Approximate values from a learned model for possibly hypothetical materials (not first-principles results):

BaCa4Sn3W3O20 [P-31c]
functional: ML-DFT-r2SCAN
ΔEf: -2.58 eV per atom

Ba₈Hf₄Ir₃RuO₂₄ [P6₃/mmc]
functional: ML-DFT-r2SCAN
ΔEf: -2.80 eV per atom

Sc5Zn2Bi2AsO15 [P-1]
functional: ML-DFT-r2SCAN
ΔEf: -2.59 eV per atom

GeV₄Se₈ [Cmmm]
functional: ML-DFT-r2SCAN
ΔEf: -0.80 eV per atom

Mg2AuTi3O10 [P21/m]
functional: ML-DFT-r2SCAN
ΔEf: -2.61 eV per atom

ZrTa₃C₄ [Pm-3m]
functional: ML-DFT-r2SCAN
ΔEf: -0.76 eV per atom

Zn₂Mn₄Al₃ [P-3m1]
functional: ML-DFT-r2SCAN
ΔEf: -0.17 eV per atom

Ba₃LaS₄ [P2/c]
functional: ML-r²SCAN+rVV10
ΔEf: -2.44 eV per atom

HoCoGe2 [Cmcm]
functional: ML-DFT-r2SCAN
ΔEf: -0.61 eV per atom

Ba₃Mg₃Co₃Ge₅ [P-6m2]
functional: ML-DFT-r2SCAN
ΔEf: -0.32 eV per atom

Li₁₄Tl₅B₁₀C₁₀ [P3m1]
functional: ML-r²SCAN+D4
ΔEf: -0.38 eV per atom

CoNi₇Pd₄ [P-1]
functional: ML-DFT-r2SCAN
ΔEf: 0.05 eV per atom

SrSiF6 [R-3m]
functional: ML-DFT-r2SCAN
ΔEf: -3.76 eV per atom

NiAl₂S₄ [P4₁22]
functional: ML-DFT-r2SCAN
ΔEf: -1.06 eV per atom

Mo3PdAl3Ge [R3]
functional: ML-DFT-r2SCAN
ΔEf: -0.31 eV per atom

TmCrSb [Amm2]
functional: ML-DFT-r2SCAN
ΔEf: -0.61 eV per atom